Properties predicted by machine learning

CaS3Rh4O12 in Pm was studied in ML-r2SCAN, where its plasma frequency ω_p equals 1.3 eV.

AuCa2In7 in P4mm was studied in ML-r2SCAN, where its plasma frequency ω_p equals 4.3 eV.

GeRh2SiSr in I4mm was studied in ML-r2SCAN, where its plasma frequency ω_p equals 4.0 eV.

C7Ge4Hf12Mg3Ni4Pb in P-6 was studied in ML-r2SCAN, where its plasma frequency ω_p equals 2.6 eV.

Within ML-r2SCAN, In3Mg6Zn in P21/m is found to have a plasma frequency ω_p of 6.1 eV.

CuMgRhZn in Pmmm was studied in ML-r2SCAN, where its plasma frequency ω_p equals 5.7 eV.

Within ML-r2SCAN+rVV10, CoFeLa2 in C2221 is found to have a plasma frequency ω_p of 1.9 eV.

Within ML-r2SCAN, Ag2Mn3Sc in P21 is found to have a plasma frequency ω_p of 1.9 eV.

Within ML-r2SCAN, Ni2RhZn3 in P4/mmm is found to have a plasma frequency ω_p of 5.1 eV.

Ba3Ag2In in P-3m1 was studied in ML-r2SCAN, where its plasma frequency ω_p equals 2.9 eV.

Al3Si9Y8 in C2/m was studied in ML-r2SCAN, where its plasma frequency ω_p equals 2.6 eV.

GeIrNi2 in P4/mmm was studied in ML-r2SCAN, where its plasma frequency ω_p equals 3.4 eV.

Al4GaMo in P6322 was studied in ML-r2SCAN, where its plasma frequency ω_p equals 3.8 eV.

Within ML-r2SCAN, Hf8Ti3NbAlCu2 in P4mm is found to have a plasma frequency ω_p of 2.9 eV.

Within ML-r2SCAN, Fe4Ni2Y in Cmmm is found to have a plasma frequency ω_p of 4.8 eV.

GaNi4Si7 in P-43m was studied in ML-r2SCAN, where its Drude plasma frequency calculated with r2SCAN equals 5.4 eV.

Within ML-r2SCAN, Ta2Ti in P42/mnm is found to have a plasma frequency ω_p of 3.1 eV.

CuDy3Ni3 in Cmcm was studied in ML-r2SCAN, where its plasma frequency ω_p equals 3.1 eV.

Within ML-r2SCAN, Co8Fe2Zn2Zr in Pmc21 is found to have a plasma frequency ω_p of 3.5 eV.

Pt4Ru2W in C2/m was studied in ML-r2SCAN, where its plasma frequency ω_p equals 4.4 eV.

Within ML-r2SCAN, AuGa2SiSr in I4mm is found to have a plasma frequency ω_p of 4.9 eV.

Within ML-r2SCAN, AuNiPt2 in R-3m is found to have a plasma frequency ω_p of 6.7 eV.

Within ML-r2SCAN, Ca6Ga2Cu3Pd2 in Pnma is found to have a plasma frequency ω_p of 2.3 eV.

Within ML-r2SCAN, Ag4Al4Ba in I4/m is found to have a plasma frequency ω_p of 2.8 eV.

Hf6Ir3Pd10Au5 in Pbam was studied in ML-r2SCAN, where its plasma frequency ω_p equals 2.9 eV.

Lu2Ni3RhSn2 in R-3m was studied in ML-r2SCAN, where its plasma frequency ω_p equals 4.2 eV.

Within ML-r2SCAN, Sc2ON in I41/amd is found to have a plasma frequency ω_p of 5.8 eV.

CIr6Sc2 in Fm-3m was studied in ML-r2SCAN, where its plasma frequency ω_p equals 4.9 eV.

Pt3Sn2Sr in Immm was studied in ML-r2SCAN, where its plasma frequency ω_p equals 3.9 eV.

Zr2AlB2 in P-6m2 was studied in ML-r2SCAN, where its plasma frequency ω_p equals 4.1 eV.

DyTa4B4 in P-6m2 was studied in ML-r2SCAN, where its plasma frequency ω_p equals 3.8 eV.

La2NiRh4Sn3 in P-4m2 was studied in ML-r2SCAN, where its plasma frequency ω_p equals 2.7 eV.